Throughout this document, values are a machine-learned model's estimates of what the named functional would produce, not calculations or measurements. Some random noise has been added.

What does surrogate HSE06 give for the E<sub>b</sub> (neutral defects, isolated defects minus complex) of the aluminum interstitial complexed with substitutional indium on the titanium site (Al<sub>i</sub>–In<sub>Ti</sub>) in rutile titanium dioxide? 3.38 eV.
Turning to MoSe2 monolayer containing an extra oxygen atom on the monolayer and platinum substituting for Mo as nearest neighbours, the surrogate HSE06 association energy (energy released on pairing, with all species neutral) amounts to 1.1 eV.
Based on surrogate r²SCAN, the segregation energy (best interface site versus semiconductor bulk, negative values favour pile-up) for the ZrGe/Si(001) interface with beryllium at a site normally held by Si (remark: an idealized interface) is estimated at -2.6 eV.
The association energy (positive means attraction) for neutral defects for a Pd–Sc defect pair (Pd_i–Sc_i) in zinc blende ZnTe, according to surrogate HSE06, is 1.2 eV.
Next is Na on Si's site next to interstitial B in ZrSiO4 (I41/amd), where surrogate HSE06 puts the complex binding energy (neutral pair from neutral constituents, positive means attraction) at 9.29 eV.
Modelling a nearest-neighbor Br<sub>O</sub>–C<sub>i</sub> pair in rutile GeO<sub>2</sub> (P4<sub>2</sub>/mnm) with surrogate HSE06, one finds that the binding energy (positive if they attract) (between neutral defects) is -0.42 eV.
Question: For a vacancy of Si next to In on Ge's site in zinc-blende SiGe (F-43m, an ordered alloy), what is the association energy (neutral pair from neutral constituents, isolated defects minus complex) in surrogate HSE06? Answer: 1.79 eV.
